Neural-network predictions for real and hypothetical materials (not simulated directly):

Q: What does ML-r2SCAN+rVV10 with HSE06 band edges give for ML MoSi₂N₄ on a Pt₃Sn(111) electrode (remark: this method failed a lab check)?
A: The Schottky barrier to the conduction band is 0.95 eV.

Task: estimate the ML-r2SCAN+rVV10 with HSE06 band edges result for ML PbI₂ on a Zr(0001) electrode (remark: this method failed a lab check).
Answer: Schottky barrier to the conduction band 1.22 eV

Task: estimate the ML-r2SCAN+rVV10 with HSE06 band edges result for ML PtSe₂ on an Al(100) electrode (remark: this method failed a lab check).
Answer: Schottky barrier to the conduction band 0.94 eV

Q: What does ML-r2SCAN+rVV10 with HSE06 band edges give for monolayer GeSe on Co(10-10) (remark: this method failed a lab check)?
A: The Schottky barrier to the conduction band is 0.82 eV.

Q: What does ML-r2SCAN+rVV10 with HSE06 band edges give for ML PtS₂ on an Ir(100) electrode (remark: this method failed a lab check)?
A: The Schottky barrier to the conduction band is 1.27 eV.

Q: What does ML-r2SCAN+rVV10 with HSE06 band edges give for ML ZrSe₂ on a 1T-TaSe₂ electrode (remark: this method failed a lab check)?
A: The Schottky barrier to the conduction band is 0.26 eV.

Q: What does ML-r2SCAN+rVV10 with HSE06 band edges give for ML BiOBr on a PtTe₂ electrode (remark: this method failed a lab check)?
A: The Schottky barrier to the conduction band is -0.28 eV.

Q: What does ML-r2SCAN+rVV10 with HSE06 band edges give for ML arsenene on a Ru(10-10) electrode (remark: this method failed a lab check)?
A: The Schottky barrier to the conduction band is 0.96 eV.

Q: What does ML-r2SCAN+rVV10 with HSE06 band edges give for ML GaSe on a WSi₂(110) electrode (remark: this method failed a lab check)?
A: The Schottky barrier to the conduction band is 0.68 eV.

Q: What does ML-r2SCAN+rVV10 with HSE06 band edges give for ML WSe₂ on a NbSe₂ electrode (remark: this method failed a lab check)?
A: The Schottky barrier to the conduction band is 1.85 eV.

Task: estimate the ML-r2SCAN+rVV10 with HSE06 band edges result for ML MoTe₂ on a Pt(111) electrode (remark: this method failed a lab check).
Answer: Schottky barrier to the conduction band 0.85 eV

Task: estimate the ML-r2SCAN+rVV10 with HSE06 band edges result for ML WSi₂N₄ on a Pd(111) electrode (remark: this method failed a lab check).
Answer: Schottky barrier to the conduction band 1.34 eV

Task: estimate the ML-r2SCAN+rVV10 with HSE06 band edges result for monolayer PbI2 on ZrSiTe (remark: this method failed a lab check).
Answer: Schottky barrier to the conduction band 0.71 eV

Q: What does ML-r2SCAN+rVV10 with HSE06 band edges give for monolayer WSe2 on Sc(10-10) (remark: this method failed a lab check)?
A: The Schottky barrier to the conduction band is 0.85 eV.

Task: estimate the ML-r2SCAN+rVV10 with HSE06 band edges result for ML MoSSe (Se side down) on an IrTe₂ electrode (remark: this method failed a lab check).
Answer: Schottky barrier to the conduction band 1.16 eV

Q: What does ML-r2SCAN+rVV10 with HSE06 band edges give for monolayer SnS2 on AuAl2(111) (remark: this method failed a lab check)?
A: The Schottky barrier to the conduction band is 0.35 eV.

Task: estimate the ML-r2SCAN+rVV10 with HSE06 band edges result for ML PtS₂ on a Pd(111) electrode (remark: this method failed a lab check).
Answer: Schottky barrier to the conduction band 1.26 eV

Q: What does ML-r2SCAN+rVV10 with HSE06 band edges give for ML α-In₂Se₃ (octahedral In down) on a Pd(111) electrode (remark: this method failed a lab check)?
A: The Schottky barrier to the conduction band is -0.20 eV.

Q: What does ML-r2SCAN+rVV10 with HSE06 band edges give for ML Sb₂Te₃ on a V(110) electrode (remark: this method failed a lab check)?
A: The Schottky barrier to the conduction band is -0.18 eV.

Task: estimate the ML-r2SCAN+rVV10 with HSE06 band edges result for ML SnS₂ on a W(100) electrode (remark: this method failed a lab check).
Answer: Schottky barrier to the conduction band 0.70 eV

Q: What does ML-r2SCAN+rVV10 with HSE06 band edges give for monolayer GaS on ZrN(100) (remark: this method failed a lab check)?
A: The Schottky barrier to the conduction band is 0.43 eV.

Task: estimate the ML-r2SCAN+rVV10 with HSE06 band edges result for ML WSi₂N₄ on a NbN(100) electrode (remark: this method failed a lab check).
Answer: Schottky barrier to the conduction band 0.07 eV

Task: estimate the ML-r2SCAN+rVV10 with HSE06 band edges result for ML WSSe (Se side down) on a Ru(10-10) electrode (remark: this method failed a lab check).
Answer: Schottky barrier to the conduction band 1.00 eV

Q: What does ML-r2SCAN+rVV10 with HSE06 band edges give for ML SnS on a Zn(0001) electrode (remark: this method failed a lab check)?
A: The Schottky barrier to the conduction band is 0.89 eV.

Q: What does ML-r2SCAN+rVV10 with HSE06 band edges give for monolayer MoSSe (S side down) on ZrC(100) (remark: this method failed a lab check)?
A: The Schottky barrier to the conduction band is 0.13 eV.

Task: estimate the ML-r2SCAN+rVV10 with HSE06 band edges result for ML BiOBr on a Ti(0001) electrode (remark: this method failed a lab check).
Answer: Schottky barrier to the conduction band -0.28 eV

Task: estimate the ML-r2SCAN+rVV10 with HSE06 band edges result for ML phosphorene on an AuIn₂(111) electrode (remark: this method failed a lab check).
Answer: Schottky barrier to the conduction band 0.37 eV

Task: estimate the ML-r2SCAN+rVV10 with HSE06 band edges result for ML MoSi₂N₄ on a Ru(0001) electrode (remark: this method failed a lab check).
Answer: Schottky barrier to the conduction band 0.35 eV

Q: What does ML-r2SCAN+rVV10 with HSE06 band edges give for ML PtSe₂ on an IrTe₂ electrode (remark: this method failed a lab check)?
A: The Schottky barrier to the conduction band is 0.81 eV.

Task: estimate the ML-r2SCAN+rVV10 with HSE06 band edges result for monolayer PbI2 on Cr(100) (remark: this method failed a lab check).
Answer: Schottky barrier to the conduction band 1.20 eV

Task: estimate the ML-r2SCAN+rVV10 with HSE06 band edges result for ML ZrNCl on a TiTe₂ electrode (remark: this method failed a lab check).
Answer: Schottky barrier to the conduction band 0.38 eV